A fitted model's guesses for known or invented materials:

Mn<sub>2</sub>Al<sub>2</sub>Zn<sub>3</sub>Au (space group Fm-3m); ML-DFT-r2SCAN; energy of formation -0.17 eV/atom